Output of a DFT surrogate for possibly hypothetical materials (not simulated directly)

compound	symmetry	theory	ε″ (interband, 1.5 eV)
CaAu₈Ga₂	Pm	ML-r²SCAN	28.4
Ta₂O₂N	P-3	ML-r²SCAN	8.7
Mn₂Si₆Ni₈AgF₈	P6₃/mmc	ML-r²SCAN	10.9
CaMg₂In	F-43m	ML-r²SCAN	38.0